Y2Mo4O15 (P21/c), H interstitial by ML-r²SCAN with HSE06 band edges (remark: further charges may be stable) → (0/+1) defect level above the top of the valence band 3.64 eV
MgBe3Te4 (P-43m), interstitial Be by ML-r²SCAN+rVV10 with HSE06 band edges (remark: further charges may be stable) → (0/+1) defect level above the top of the valence band 2.02 eV
Al6Si6GeSe23 (R3), Ti on the Al site by ML-r²SCAN with HSE06 band edges (remark: further charges may be stable) → (0/+1) defect level above the top of the valence band 0.92 eV
Zr3SiO8 (I-42m), N on the O site by ML-r²SCAN with HSE06 band edges (remark: further charges may be stable) → (0/+1) defect level above the top of the valence band 1.71 eV
AlF3 (R-3c), S on the F site by ML-r²SCAN with HSE06 band edges (remark: further charges may be stable) → (0/+1) defect level above the top of the valence band 3.74 eV
Ba2VMo7Se11O7 (I-4m2), Cl on the O site by ML-r²SCAN+rVV10 with HSE06 band edges (remark: further charges may be stable) → (0/+1) defect level above the top of the valence band 0.72 eV
K3Cu3Nb2Se8 (C2/c), interstitial Se by ML-HSE (remark: further charges may be stable) → (0/+1) defect level above the top of the valence band 0.08 eV
CsNaTiS3 (C2/c), vacancy on the Ti sublattice by ML-r²SCAN+rVV10 with HSE06 band edges (remark: further charges may be stable) → (0/+1) defect level above the top of the valence band 0.86 eV
MgCN2 (P63/mmc), interstitial N by ML-r²SCAN with HSE06 band edges (remark: further charges may be stable) → (0/+1) defect level above the top of the valence band 0.51 eV
HfO2 (P21/c), Nb on Hf's site by ML-HSE (remark: further charges may be stable) → (0/+1) defect level above the top of the valence band 3.60 eV
PdF4 (Fdd2), interstitial F by ML-HSE (remark: further charges may be stable) → (0/+1) defect level above the top of the valence band 0.62 eV
Mg4Se3S (Pmn21), S antisite on the Mg site by ML-DD-RSH-CAM (remark: further charges may be stable) → (0/+1) defect level above the top of the valence band 1.43 eV